These calculated values have been blurred a little, so none is exact

At the approximate HSE06 level, a vacancy on the O sublattice complexed with F at the O position in bixbyite yttrium sesquioxide shows a binding energy of the complex (EF = Ev + Eg/2, positive = bound) of -0.25 eV. According to approximate HSE06, Be at the Si position complexed with Be at the Si position in 4H-carborundum (remark: Be_Si–Be_Si can rearrange into a lower defect) has a binding energy of the complex ((Be_{Si}-Be_{Si})³⁻ formed from Be_{Si}²⁻ + Be_{Si}⁻, positive = bound) of -0.19 eV. According to approximate HSE06, the O self-interstitial complexed with Hf at the Al position in corundum (aluminum(III) oxide) (remark: the host may rearrange around Hf_Al–O_i(-2)) has a binding energy of the complex ((Hf_{Al}-O_{i})²⁻ formed from Hf_{Al}⁰ + O_{i}²⁻, positive = bound) of 1.29 eV. At the approximate HSE06 level, Zn at the Ga position complexed with Ca at the Ga position in β-gallium sesquioxide [No. 12] shows a binding energy of the complex (neutral pair from neutral constituents, positive = bound) of 0.51 eV. According to approximate HSE06, Y on Hf's site next to a vacancy of O in monoclinic HfO2 [P21/c] has a binding energy of the complex (n-type limit, EF = Ec, positive = bound) of -0.26 eV. At the approximate HSE06 level, Sn at the Ga position complexed with As on the Ga site in zinc blende gallium monoarsenide shows a binding energy of the complex (p-type limit, EF = Ev, positive = bound) of -0.23 eV. At the approximate HSE06 level, a vacancy on the N sublattice complexed with P at the Si position in beta-trisilicon tetranitride (remark: P_Si–v_N can rearrange into a lower defect) shows a binding energy of the complex (neutral pair from neutral constituents, positive = bound) of 3.63 eV. According to approximate HSE06, an interstitial H atom complexed with Mg at the Zr position in monoclinic zirconium(IV) oxide has a binding energy of the complex ((Mg_{Zr}-H_{i})⁻ formed from Mg_{Zr}²⁻ + H_{i}⁺, positive = bound) of 0.78 eV.